Machine-learning estimates, not calculations

Q: What does ML-predicted HSE06 hybrid DFT give for a defect pair of substitutional Mg and a F interstitial (Mg(Ge)–F(i)) in germanium?
A: The binding energy (positive if they attract) (Mg_Ge(-2) + F_i(+1) → Mg_Ge–F_i(-1)) is 1.31 eV.

Q: What does ML-predicted HSE06 hybrid DFT give for a defect pair of a P dopant on a Si site and a Sc dopant on a Si site (PSi–ScSi) in zincblende Si0.5Ge0.5 (an ordered alloy)?
A: The binding energy (positive if they attract) (P_Si(+1) + Sc_Si(-1) → P_Si–Sc_Si(0)) is 0.36 eV.

Q: What does ML-estimated HSE06 hybrid DFT give for a defect pair of a Fe interstitial and a Na interstitial (Fe(i)–Na(i)) in silicon?
A: The binding energy (positive if they attract) (Fermi level at mid-gap) is -0.01 eV.

Task: estimate the ML-HSE06 hybrid DFT result for a defect pair of an In dopant on a Hf site and a Mo dopant on a Si site (InHf–MoSi) in tetragonal hafnium silicate [I41/amd].
Answer: binding energy (positive if they attract) (In_Hf(-1) + Mo_Si(0) → In_Hf–Mo_Si(-1)) 0.2 eV

Task: estimate the ML-HSE06 hybrid DFT result for a defect pair of a Re dopant on a Si site and a vacant O site (ReSi–VO) in low quartz (silica).
Answer: binding energy (positive if they attract) (Re_Si(-1) + v_O(-1) → Re_Si–v_O(-2)) 1.73 eV

Task: estimate the ML-HSE06 hybrid DFT result for a defect pair of a C dopant on an Al site and a Mo dopant on an Al site (CAl–MoAl) in aluminum nitride.
Answer: binding energy (positive if they attract) (C_Al(-1) + Mo_Al(-1) → C_Al–Mo_Al(-2)) 1.64 eV

Task: estimate the ML-estimated HSE06 hybrid DFT result for C on Hf's site next to Mo on Hf's site in monoclinic HfO2 [P21/c].
Answer: binding energy (positive if they attract) (C_Hf(0) + Mo_Hf(+2) → C_Hf–Mo_Hf(+2)) 0.97 eV

Q: What does ML-estimated HSE06 hybrid DFT give for a defect pair of a S dopant on an As site and a Ni interstitial (S(As)–Ni(i)) in gallium arsenide?
A: The binding energy (positive if they attract) (S_As(+1) + Ni_i(0) → S_As–Ni_i(+1)) is 0.09 eV.

Task: estimate the ML-predicted HSE06 hybrid DFT result for a defect pair of a C dopant on an O site and a Li interstitial (C(O)–Li(i)) in zinc oxide.
Answer: binding energy (positive if they attract) (Fermi level at the conduction band's bottom) 0.82 eV

Task: estimate the surrogate HSE06 hybrid DFT result for Ta on Al's site next to W on La's site in rhombohedral LaAlO3 [R-3c].
Answer: binding energy (positive if they attract) (Ta_Al(+2) + W_La(+2) → Ta_Al–W_La(+4)) -0.2 eV

Q: What does estimated HSE06 hybrid DFT give for a defect pair of a B dopant on a Si site and a Br dopant on a Si site (BSi–BrSi) in 4H-silicon carbide [P63mc]?
A: The binding energy (positive if they attract) (B_Si(-1) + Br_Si(+3) → B_Si–Br_Si(+2)) is 1.51 eV.

Task: estimate the ML-predicted HSE06 hybrid DFT result for Hf on Ti's site next to Y on Ti's site in anatase TiO2 [I41/amd].
Answer: binding energy (positive if they attract) (Fermi level at mid-gap) -0.08 eV

Task: estimate the surrogate HSE06 hybrid DFT result for a defect pair of a P dopant on a Zn site and a Sn dopant on a Zn site (PZn–SnZn) in zinc selenide.
Answer: binding energy (positive if they attract) (Fermi level at the valence band's top) -0.42 eV

Q: What does estimated HSE06 hybrid DFT give for Mo on In's site next to W on In's site in bixbyite In2O3 [Ia-3]?
A: The binding energy (positive if they attract) (Mo_In(+1) + W_In(+3) + e⁻ → Mo_In–W_In(+3)) is -0.29 eV.

Q: What does ML-HSE06 hybrid DFT give for a defect pair of a Si dopant on a Sn site and a Si dopant on a Sn site (SiSn–SiSn) in tetragonal rutile tin dioxide?
A: The binding energy (positive if they attract) (Si_Sn(0) + Si_Sn(0) → Si_Sn–Si_Sn(0)) is 0.27 eV.

Task: estimate the ML-estimated HSE06 hybrid DFT result for F on S's site next to Sr on Zn's site in zinc-blende ZnS [F-43m].
Answer: binding energy (positive if they attract) (F_S(+1) + Sr_Zn(0) → F_S–Sr_Zn(+1)) 0.82 eV

Q: What does ML-HSE06 hybrid DFT give for a defect pair of a Ca dopant on a Mg site and a N dopant on an O site (CaMg–NO) in magnesium oxide?
A: The binding energy (positive if they attract) (Ca_Mg(0) + N_O(+3) → Ca_Mg–N_O(+3)) is 0.34 eV.

Task: estimate the ML-predicted HSE06 hybrid DFT result for a defect pair of a Be dopant on an Al site and a Sb dopant on an Al site (BeAl–SbAl) in α-alumina.
Answer: binding energy (positive if they attract) (Be_Al(+1) + Sb_Al(+2) → Be_Al–Sb_Al(+3)) -0.23 eV

Task: estimate the ML-estimated HSE06 hybrid DFT result for a defect pair of a Li dopant on a B site and a vacant B site (LiB–VB) in h-boron nitride [P63/mmc].
Answer: binding energy (positive if they attract) (Li_B(+1) + v_B(0) → Li_B–v_B(+1)) 3.99 eV

Task: estimate the estimated HSE06 hybrid DFT result for a defect pair of a Ca dopant on a W site and a S dopant on a Se site (CaW–SSe) in 2H-tungsten diselenide.
Answer: binding energy (positive if they attract) (Ca_W(-3) + S_Se(0) → Ca_W–S_Se(-3)) 0.23 eV

Task: estimate the ML-HSE06 hybrid DFT result for a defect pair of a Cl interstitial and a Cu interstitial (Cl(i)–Cu(i)) in beta-gallium oxide [C2/m].
Answer: binding energy (positive if they attract) (Fermi level at the conduction band's bottom) 0.91 eV

Q: What does ML-HSE06 hybrid DFT give for a defect pair of a C dopant on a La site and a Si dopant on a La site (CLa–SiLa) in hexagonal lanthanum oxide?
A: The binding energy (positive if they attract) (C_La(-5) + Si_La(+1) → C_La–Si_La(-4)) is 1.27 eV.

Task: estimate the ML-estimated HSE06 hybrid DFT result for a defect pair of an In dopant on a Ga site and a Na dopant on a Ga site (InGa–NaGa) in gallium nitride.
Answer: binding energy (positive if they attract) (Fermi level at mid-gap) -0.06 eV

Q: What does ML-estimated HSE06 hybrid DFT give for a defect pair of an As dopant on an O site and a F dopant on an O site (AsO–FO) in monoclinic ordered Hf0.5Zr0.5O2 [Pc] (an ordered alloy)?
A: The binding energy (positive if they attract) (As_O(+5) + F_O(+1) → As_O–F_O(+6)) is -0.46 eV.

Q: What does surrogate HSE06 hybrid DFT give for a defect pair of a S dopant on an O site and a vacant O site (SO–VO) in α-beryllium oxide?
A: The binding energy (positive if they attract) (S_O(0) + v_O(-2) → S_O–v_O(-2)) is 1.22 eV.

Task: estimate the ML-predicted HSE06 hybrid DFT result for a defect pair of a Sb dopant on a B site and a Sb dopant on a B site (SbB–SbB) in cubic boron arsenide [F-43m].
Answer: binding energy (positive if they attract) (Sb_B(0) + Sb_B(0) → Sb_B–Sb_B(0)) 0 eV

Task: estimate the ML-predicted HSE06 hybrid DFT result for Al on Ge's site next to Zn on Ge's site in rutile GeO2 [P42/mnm].
Answer: binding energy (positive if they attract) (Al_Ge(-1) + Zn_Ge(-1) → Al_Ge–Zn_Ge(-2)) -0.12 eV

Q: What does ML-HSE06 hybrid DFT give for a defect pair of a C interstitial and an O self-interstitial (C(i)–O(i)) in ceria (CeO2) [Fm-3m]?
A: The binding energy (positive if they attract) (between neutral defects) is 1.89 eV.

Task: estimate the surrogate HSE06 hybrid DFT result for a defect pair of a Se dopant on an O site and a vacant Zr site (SeO–VZr) in zircon-type ZrSiO4.
Answer: binding energy (positive if they attract) (Se_O(0) + v_Zr(-2) → Se_O–v_Zr(-2)) 3.76 eV

Task: estimate the ML-estimated HSE06 hybrid DFT result for a defect pair of a Ge dopant on an In site and a vacant In site (GeIn–VIn) in indium phosphide.
Answer: binding energy (positive if they attract) (Fermi level at mid-gap) 0.72 eV

Task: estimate the ML-HSE06 hybrid DFT result for Na on Si's site next to interstitial Na in beta-Si3N4 [P63/m].
Answer: binding energy (positive if they attract) (Na_Si(-3) + Na_i(+1) → Na_Si–Na_i(-2)) 2.56 eV

Q: What does estimated HSE06 hybrid DFT give for a defect pair of substitutional Be and an O interstitial (Be(C)–O(i)) in diamond (carbon)?
A: The binding energy (positive if they attract) (Be_C(-1) + O_i(0) → Be_C–O_i(-1)) is 2.35 eV.